Surrogate-model predictions (not calculations).

## Cu2HgSnTe2Se2 [C2], at 300 K
ML-r2SCAN+rVV10 results
lattice thermal conductivity κl in the absence of isotopic disorder: 1.82 W/(m K)

## hafnium zirconium oxynitride glass (Hf₀.₆₅Zr₀.₃₅O₀.₅₄₅N₀.₉₇)
ML-r2SCAN+rVV10 results
remark: a learned potential made the glass
mass density ρm: 8.56 g/cm^3

## F₆KRb₂Sc [P2₁/c, No. 14], K_F defect
ML-r2SCAN with HSE06 band edges results
remark: further charges may be stable
E(0/1-) - E_VBM: 8.39 eV

## silicon hafnium oxynitride glass (Si₀.₇₉Hf₀.₂₁O₀.₆₆₉N₀.₈₈₇)
ML-r2SCAN+rVV10 results
remark: a learned potential made the glass
mass density ρm: 4.36 g/cm^3

## amorphous Fe51Nb48W1
ML-r²SCAN results
remark: a learned potential made the glass
energy of formation from the elements: 0.18 eV per atom

## amorphous B1O1.09N0.27 on InAlAs2
ML-r2SCAN with hybrid band edges results
remark: a learned potential made the glass; this method failed a lab check
conduction band offset (barrier for electrons): 3.63 eV

## amorphous Nb30As6Se64
ML-r2SCAN+rVV10 results
remark: a learned potential made the glass
energy of formation from the elements: -0.65 eV per atom

## Ca₈N₈Ru₃ [P4/nmm, No. 129]
ML-HSE results
estimated energy gap: 0.00 eV

## cubic iridium(110)/CsCl-type YAg(110) stack
ML-r2SCAN+rVV10 results
remark: this method failed a lab check
interfacial work of separation: 4.56 J/m2

## Ge₂NbTa₂ (310) [P4/mbm, No. 127]
ML-r²SCAN results
work function Φ: 4.26 eV

## Al0.3125Ga0.6875As/In0.3125Al0.6875P on Al0.5Ga0.5As0.25Sb0.75(001)
ML-HSE06 + spin-orbit coupling results
remark: this method failed a lab check
Ec(In₀.₃₁₂₅Al₀.₆₈₇₅P) - Ec(Al₀.₃₁₂₅Ga₀.₆₈₇₅As): 0.12 eV

## L10 AuFe, neutral Vac_Au defect, in the gold-rich limit
ML-r²SCAN results
energy of formation: 1.26 eV

## Cr₂LiO₈Tl₃ [P6₃mc, No. 186]
ML-r²SCAN results
ε(0): 21.4

## monolayer WSSe (S side down) on CoSi2(111)
ML-r2SCAN+rVV10 results
ideal work of separation (unrelaxed): 0.38 J/m2

## Fr3La(PO4)2 [P-3m1], (01-13) surface
ML-r²SCAN results
E_vac − E_VBM: 4.74 eV

## Cr₈La₈Mn₂₁Zr₃ [P1̄, No. 2], chromium–manganese anti-site defect pair, charge: 0
ML-r²SCAN results
energy required to interchange two atoms on nearby lattice sites: -0.14 eV

## PtZn deposited on silicon(001)
ML-r2SCAN with HSE06 band edges results
remark: this method failed a lab check
Schottky barrier to the conduction band: 0.61 eV

## As₃Sc₄Te [Cmmm, No. 65]
ML-GGA-PBEsol results
intrinsic resistivity at 300 K: 17.6 uOhm cm

## HgSnTe₄Tl₂ [I4̄2m, No. 121]
ML-r2SCAN+rVV10 results
compression modulus: 26.3 GPa

## β-AlGaO₃/β-Ga₂O₃ (substrate: β-Al₁.₅In₀.₂₅Ga₀.₂₅O₃(001))
an ML model of a dielectric-dependent hybrid + spin-orbit coupling results
remark: this method failed a lab check
Ev(β-AlGaO₃) - Ev(β-Ga₂O₃): -0.11 eV

## Se₀.₃₃As₀.₂₉S₀.₂₉Ge₀.₀₉ glass
ML-r2SCAN+D3 results
remark: a learned potential made the glass
estimated electronic band gap ignoring tail states: 1.94 eV

## Cmcm TiSi2(010) on Fm-3m HfN(100)
ML-r2SCAN+rVV10 results
remark: this method failed a lab check
interfacial work of separation: 2.66 J/m2

## AsCMgPa [P4/nmm, No. 129]
ML-r²SCAN results
electron effective mass m*: 1.10 mₑ

## rhombohedral thallium antimony telluride (101̄4) with a cubic boron phosphide (110) overlayer
ML-r2SCAN+rVV10 with HSE06 band edges results
Ev(BP) - Ev(TlSbTe₂): -0.65 eV

## monolayer WSSe (S side down) on Mg(10-10)
ML-r2SCAN+rVV10 with HSE06 band edges results
remark: this method failed a lab check
Schottky barrier to the conduction band: 0.30 eV

## Sc₀.₇La₀.₃Ox glass
ML-r²SCAN results
remark: a learned potential made the glass
static relative permittivity: 22.5

## Se₀.₃₉Nb₀.₃₅As₀.₁₇Ge₀.₀₉ glass
ML-r²SCAN results
remark: a learned potential made the glass
static relative permittivity: 17.2

## Ca₀.₆₆Hf₀.₃₄O₁.₃₄ glass
ML-r2SCAN with HSE06's shift results
remark: a learned potential made the glass; this method failed a lab check
estimated optical band gap Eg from the Tauc plot: 5.20 eV

## ScTiPt2 [P21/m], Pt and Sc on each other's sites, charge: 0
ML-r²SCAN results
energy required to interchange two atoms on nearby lattice sites: 2.72 eV

## crystalline Pd₃Ir/a-HfO₂ gate stack
ML-r²SCAN results
remark: a learned potential made the glass
work of separation W_sep without relaxation: 1.27 J/m2

## W [Im-3m], dilute Au solute
ML-r²SCAN results
solution energy relative to the elemental solute: 2.01 eV

## PdZn₅ [Cm, No. 8]
ML-r²SCAN results
estimated energy gap: 0.00 eV